Approximate values from a learned model for real and hypothetical materials (not first-principles results):

ML-HSE06 on a learned potential's paths run on CaAl₄NiO₈ in Fd3̄m, V_O migration, ion charge: -2, path: the easiest finished: diffusion barrier = 0.7 eV
ML-r2SCAN on a learned potential's paths run on CuGeO₃ in R3̄, V_Cu migration, ion charge: 2, path: the easiest finished: diffusion barrier = 1.9 eV
ML-r2SCAN on a learned potential's paths run on Y₂IrSi₃ in P6₃/mmc, silicon hopping between interstitial positions, path: the easiest finished: diffusion barrier = 1.2 eV
ML-r2SCAN on a learned potential's paths run on YTa₂Ru₃ in P3̄m1, V_Ta migration, path: the easiest finished: diffusion barrier = 2.4 eV